# Neural-network predictions (not first-principles results)

At the ML-r2SCAN+rVV10 level, amorphous In69Ge31 oxide (remark: a learned potential made the glass) shows a density of 6.16 g/cm³.
According to ML-r2SCAN+rVV10, amorphous B0.88Si0.12O0.732N0.552 (remark: a learned potential made the glass) has a density of 2.07 g/cm³.
At the ML-r2SCAN+rVV10 level, amorphous Hf53Sc33La14 oxide (remark: a learned potential made the glass) shows a density of 7.34 g/cm³.
At the ML-r2SCAN+rVV10 level, amorphous 62SiO2–29.3HfO2–8.7Nb2O5 (mol%) (remark: a learned potential made the glass) shows a density of 4.19 g/cm³.
At the ML-r2SCAN+rVV10 level, amorphous 77TeO2–23SrO (mol%) (remark: a learned potential made the glass) shows a density of 5.28 g/cm³.
According to ML-r2SCAN+rVV10, amorphous Ag21Te63Se16 (remark: a learned potential made the glass) has a density of 6.43 g/cm³.
At the ML-r2SCAN+rVV10 level, amorphous Zr0.37Hf0.28La0.26Al0.09O0.513N0.874 (remark: a learned potential made the glass) shows a density of 6.77 g/cm³.
At the ML-r2SCAN+rVV10 level, amorphous Bi28In25Sn24Al23 oxide (remark: a learned potential made the glass) shows a density of 6.66 g/cm³.